# Values estimated by a neural network

With ML-r2SCAN+rVV10 with HSE06 band edges, we obtain for F-43m CdTe(110) on I4/mmm Sr3Ti2O7(001) a VBO (CdTe − Sr3Ti2O7) of 1.19 eV.

With ML-r2SCAN+rVV10 with HSE06 band edges, we obtain for the BaO(100)/BiOI(001) interface a VBO (BaO − BiOI) of 1.76 eV.

Calculations on F-43m ZnTe(110) on Pca21 ZrO2(100), fit 4 with ML-r2SCAN+rVV10 with HSE06 band edges yield a VBO (ZnTe − ZrO2) of 3.34 eV.

Calculations on the Zn2SnO4(011) [spinel (111)]/rhombohedral GeTe(11-20) interface with ML-r2SCAN+rVV10 with HSE06 band edges yield a VBO (Zn2SnO4 − GeTe) of -2.62 eV.

Calculations on C2/c NdNbO4(010) on F-43m InP(110) with ML-r2SCAN+rVV10 with HSE06 band edges (remark: 4f levels left out) yield a VBO (NdNbO4 − InP) of -2.99 eV.

With ML-r2SCAN+rVV10 with HSE06 band edges, we obtain for C2/c MgGeO3(110) on Fd-3m Ge(100) a VBO (MgGeO3 − Ge) of -4.07 eV.

Calculations on the SiGe(110)/InSb(111)A interface with ML-r2SCAN+rVV10 with HSE06 band edges yield a VBO (SiGe − InSb) of -0.03 eV.

Calculations on the orthorhombic SrZrO3(010)/Ca2ZnN2(001) interface with ML-r2SCAN+rVV10 with HSE06 band edges yield a VBO (SrZrO3 − Ca2ZnN2) of -1.91 eV.

With ML-r2SCAN+rVV10 with HSE06 band edges, we obtain for the BeO(11-20)/MgTa2O6(100) interface a VBO (BeO − MgTa2O6) of -0.10 eV.

With ML-r2SCAN+rVV10 with HSE06 band edges, we obtain for I4/mmm Na2HgO2(110) on P21/c SrBiO3(011) a VBO (Na2HgO2 − SrBiO3) of -1.53 eV.

With ML-r2SCAN+rVV10 with HSE06 band edges, we obtain for Fm-3m NaF(100) on Fm-3m RbF(100) a VBO (NaF − RbF) of -0.27 eV.

Calculations on P21/m ZrS3(001) on P41212 SiO2(100), fit 2 with ML-r2SCAN+rVV10 with HSE06 band edges yield a VBO (ZrS3 − SiO2) of 2.14 eV.

With ML-r2SCAN+rVV10 with HSE06 band edges, we obtain for P63/mmc BN(0001) on I41/amd CaCrO4(101) a VBO (BN − CaCrO4) of 0.42 eV.

Calculations on the RbCaF3(100)/AgGaS2(110) interface with ML-r2SCAN+rVV10 with HSE06 band edges yield a VBO (RbCaF3 − AgGaS2) of -3.54 eV.

With ML-r2SCAN+rVV10 with HSE06 band edges, we obtain for the CaBr2(010)/Ba3P4(100) interface a VBO (CaBr2 − Ba3P4) of -3.04 eV.

With ML-r2SCAN+rVV10 with HSE06 band edges, we obtain for the ZrS2(0001)/Si2N2O(110) interface a VBO (ZrS2 − Si2N2O) of 0.19 eV.

With ML-r2SCAN+rVV10 with HSE06 band edges, we obtain for P3121 Se(10-10) on R-3c In2S3(01-12), fit 3 a VBO (Se − In2S3) of 0.87 eV.

Calculations on the ZnSe(100)/LaN(100) interface with ML-r2SCAN+rVV10 with HSE06 band edges yield a VBO (ZnSe − LaN) of -0.33 eV.

Calculations on R-3c IrF3(10-11) on P2/c Lu2WO6(001) with ML-r2SCAN+rVV10 with HSE06 band edges yield a VBO (IrF3 − Lu2WO6) of 1.75 eV.

With ML-r2SCAN+rVV10 with HSE06 band edges, we obtain for the Ar(100)/PtP2(100) interface a VBO (Ar − PtP2) of -5.14 eV.

With ML-r2SCAN+rVV10 with HSE06 band edges, we obtain for the CuAlTe2(110)/Si(100) interface a VBO (CuAlTe2 − Si) of -0.23 eV.

With ML-r2SCAN+rVV10 with HSE06 band edges, we obtain for P-3m1 Nd2O2Se(01-11) on I41/a NbO2(100) (remark: 4f levels left out) a VBO (Nd2O2Se − NbO2) of -0.63 eV.

With ML-r2SCAN+rVV10 with HSE06 band edges, we obtain for Pnnm RuSb2(010) on F-43m CdTe(110) a VBO (RuSb2 − CdTe) of 0.27 eV.

Calculations on the cubic CdSe(110)/YOF(01-12) interface with ML-r2SCAN+rVV10 with HSE06 band edges yield a VBO (CdSe − YOF) of 2.24 eV.

Calculations on R-3m B6As(10-11) on R-3m RbDyS2(11-20) with ML-r2SCAN+rVV10 with HSE06 band edges (remark: 4f levels left out) yield a VBO (B6As − RbDyS2) of 0.64 eV.

Calculations on Pnma LaGaO3(001) on Cmcm Gd3NbO7(100) with ML-r2SCAN+rVV10 with HSE06 band edges (remark: 4f levels left out) yield a VBO (LaGaO3 − Gd3NbO7) of -0.31 eV.

With ML-r2SCAN+rVV10 with HSE06 band edges, we obtain for the YF3(010)/NiFe2O4(100) [spinel (110)] interface a VBO (YF3 − NiFe2O4) of -3.98 eV.

Calculations on the RuGa2(111)/SrN2O6(100) interface with ML-r2SCAN+rVV10 with HSE06 band edges yield a VBO (RuGa2 − SrN2O6) of 5.05 eV.

With ML-r2SCAN+rVV10 with HSE06 band edges, we obtain for the SrMg2Bi2(0001)/Ge(100) interface a VBO (SrMg2Bi2 − Ge) of 0.03 eV.

With ML-r2SCAN+rVV10 with HSE06 band edges, we obtain for the AlGa3N4(010) [wurtzite (11-20)]/hexagonal CdO(11-20) interface a VBO (AlGa3N4 − CdO) of 0.41 eV.

Calculations on the LiF(100)/IrP3(110) interface with ML-r2SCAN+rVV10 with HSE06 band edges yield a VBO (LiF − IrP3) of -5.93 eV.

With ML-r2SCAN+rVV10 with HSE06 band edges, we obtain for the Cu2ZnSiTe4(001)/BaWO4(001) interface a VBO (Cu2ZnSiTe4 − BaWO4) of 4.07 eV.